Estimated by a model fitted to DFT

ML-predicted r2SCAN gives Co interstitial in the +1 charge state in HfO2 [P21/c] (monoclinic) a migration barrier of 3 eV.